{"formula": "BeZnPt₂O₆", "sg": "P2₁, #4", "xc": "ML-r2SCAN meta-GGA", "average phonon frequency ⟨ω⟩ [cm⁻¹]": 428}
{"formula": "Ti4Ni2Pt3", "sg": "I212121", "xc": "ML-r2SCAN meta-GGA", "elastic constant C11 [GPa]": 273}
{"formula": "Fe(110) on polar orthorhombic hafnia-structured HfO₂(210)", "xc": "ML-r2SCAN+rVV10", "remark": "this method failed a lab check", "θc [degrees]": 114}
{"formula": "AgCdI₆", "sg": "P1̄, #2", "xc": "ML-r2SCAN+rVV10 shifted to the HSE06 gap", "direct optical absorption coefficient α at λ = 589 nm [per μm]": 16}